ML-r2SCAN+rVV10 gives amorphous Al54Sc24Hf16Si6 oxide (remark: a learned potential made the glass) a density of 4.5 g/cm³.

ML-r2SCAN+rVV10 gives amorphous 74In$_{2}$O$_{3}$–26La$_{2}$O$_{3}$ (mol%) (remark: a learned potential made the glass) a density of 6.7 g/cm³.